Estimated by a model fitted to DFT

interface between antimony(0001) and lanthanum aluminate (10−14) (rhombohedral perovskite structure) | surrogate r2SCAN+rVV10 (remark: this method failed a lab check: a work of adhesion's change between two substrates) | work of separation 0.4 J/m²
barium hexafluoronickelate(IV) (10-10) (R-3m) covered by ZrRu(100) (Pm-3m) | surrogate r2SCAN+rVV10 (remark: this method failed a lab check: work of separation) | work of separation 5.78 J/m²
strontium molybdate (001) (I4_1/a) covered by Ba4Sb2O(001) (I4/mmm) | surrogate r2SCAN+rVV10 | work of separation 0.68 J/m²
zinc hexafluorostannate (01-12) (R-3) covered by SiGe(110) (F-43m) | surrogate r2SCAN+rVV10 | work of separation 0.7 J/m²
Ba2ZnSb2(011) (Ibam) covered by LuRh2(110) (Fd-3m) | surrogate r2SCAN+rVV10 (remark: this method failed a lab check: work of separation) | work of separation 2.06 J/m²
LaMg2(100) (Fd-3m) covered by dysprosium dihydride (111) (Fm-3m) | surrogate r2SCAN+rVV10 | work of separation 1.26 J/m²
yttrium monoselenide (100) (Fm-3m) covered by tungsten(110) (Im-3m) | surrogate r2SCAN+rVV10 | work of separation 1.93 J/m²
CaSnF6(01-12) (R-3) covered by cobalt aluminide (110) (Pm-3m) | surrogate r2SCAN+rVV10 (remark: this method failed a lab check: work of separation) | work of separation 0.55 J/m²
I4/mcm Cr5B3(101) on P-3m1 SnS2(0001) | surrogate r2SCAN+rVV10 (remark: this method failed a lab check: work of separation) | work of separation 3.2 J/m²
calcium bromide (100) (Pnnm) covered by strontium sulfide (100) (Fm-3m) | surrogate r2SCAN+rVV10 | work of separation 0.5 J/m²
copper gallium diselenide (110) (I-42d) covered by AuZn(100) (Pm-3m) | surrogate r2SCAN+rVV10 (remark: this method failed a lab check: work of separation) | work of separation 1.23 J/m²
Ca3SnO(110) (Pm-3m) covered by lithium zinc nitride (110) (F-43m) | surrogate r2SCAN+rVV10 | work of separation 1.38 J/m²
P-6m2 TaN(11-20) on R-3m PtTe(0001) | surrogate r2SCAN+rVV10 | work of separation 1.59 J/m²
dimolybdenum boride (001) (I4/mcm) covered by HfMo2(110) (Fd-3m) | surrogate r2SCAN+rVV10 | work of separation 5.2 J/m²
BaMoO3(100) (Pm-3m) covered by nickel subsulfide (10-11) (R32) | surrogate r2SCAN+rVV10 | work of separation 1.67 J/m²
zinc diselenide (110) (Pa-3) covered by Na3OCl(110) (Pm-3m) | surrogate r2SCAN+rVV10 | work of separation 0.98 J/m²